Machine-learning estimates, not calculations

## monoclinic HfO2, substitutional La on the Hf sublattice beside a Fe_Hf substitution
ML-HSE06 results
remark: shallow levels aren't counted
-2/-3 charge-state transition energy above the VBM: 3.68 eV